Estimates for ideal, clean interfaces

Compound; Method; Remark; Work of interfacial separation [J/m^2]
Pna21 CdP2(010) on Pnma SrY2O4(001); ML-estimated r2SCAN+rVV10; -; 0.79
TiAl (101) deposited on AlF₃ (011̄2); ML-estimated r2SCAN+rVV10; this method failed a lab check: work of separation; 0.79
YGe (111) deposited on W₂B (101); ML-estimated r2SCAN+rVV10; -; 3.26
P-6m2 MoP(10-10) on Fm-3m Al(110); ML-estimated r2SCAN+rVV10; -; 2.06
P-43m Cu3TaSe4(100) on Fd-3m ZnGa2O4(100); ML-estimated r2SCAN+rVV10; -; 1.21
Pm-3m RuAl(110) on Pm-3m TiTc(110); ML-estimated r2SCAN+rVV10; -; 5.61
ilmenite-type CaSnO₃ (011̄2) deposited on SrHfO₃ (101); ML-estimated r2SCAN+rVV10; -; 2.39
FePd (001) deposited on LuS (100); ML-estimated r2SCAN+rVV10; -; 2.62
P63/mmc Pm(0001) on P21/c NdCuS2(001); ML-estimated r2SCAN+rVV10; this method failed a lab check: work of separation; 2.16
LaNi₂ (110) deposited on PrB₆ (111); ML-estimated r2SCAN+rVV10; -; 2.52
LaRh₂ (100) deposited on Cu₂ZnSnS₄ (100); ML-estimated r2SCAN+rVV10; this method failed a lab check: work of separation; 2.85
Cr₃Si (100) deposited on NiSi (001); ML-estimated r2SCAN+rVV10; -; 3.97
TaTe₂ (201̄) deposited on La₄Ti₃O₁₂ (0001); ML-estimated r2SCAN+rVV10; this method failed a lab check: work of separation; 0.46
ZrSe₃ (001) deposited on SrTa₂O₆ (100); ML-estimated r2SCAN+rVV10; -; 0.34
HfH₂ (101) deposited on YSi (111); ML-estimated r2SCAN+rVV10; -; 1.78
P-62m Pt2Ge(11-21) on I41md NbP(101); ML-estimated r2SCAN+rVV10; -; 3.17
I4/mmm Sr4As2O(001) on P-43m Cu3NbS4(100); ML-estimated r2SCAN+rVV10; -; 1.09
Cu₃Sn (021) deposited on NdTe (100); ML-estimated r2SCAN+rVV10; -; 1.35
Ti₃B₄ (001) deposited on VTc (110); ML-estimated r2SCAN+rVV10; -; 4.06
KPrO₂ (101̄4) deposited on CuGaS₂ (110); ML-estimated r2SCAN+rVV10; -; 0.73
ZrPtGe (001) deposited on ZrH₂ (101); ML-estimated r2SCAN+rVV10; -; 2.49
P63/mcm Nb5N6(0001) on Pmmn Cu3Al(100); ML-estimated r2SCAN+rVV10; -; 2.39
Li (110) deposited on Mg₂PN₃ (100); ML-estimated r2SCAN+rVV10; this method failed a lab check: work of separation; 1.21
monoclinic HfZrO₄ (001) [ferroelectric hafnia (100)] deposited on Pr₂O₂S (0001); ML-estimated r2SCAN+rVV10; -; 1.44
Al (111) deposited on TiSb₂ (112); ML-estimated r2SCAN+rVV10; -; 1.58
ZrSe₃ (001) deposited on LaN (100); ML-estimated r2SCAN+rVV10; -; 0.87
Pd (100) deposited on TbTe (100); ML-estimated r2SCAN+rVV10; -; 2.94
YB₆ (111) deposited on ScPd₃ (111); ML-estimated r2SCAN+rVV10; -; 3.77
SrNbO₃ (100) deposited on SrTe (100); ML-estimated r2SCAN+rVV10; this method failed a lab check: work of separation; 0.64
Fm-3m YH2(111) on Pm-3m TbHg(100); ML-estimated r2SCAN+rVV10; -; 1.8
BaF₂ (111) deposited on PbI₂ (0001); ML-estimated r2SCAN+rVV10; -; 0.25
Fm-3m SrS(100) on Pnma SrHfO3(010); ML-estimated r2SCAN+rVV10; -; 1.84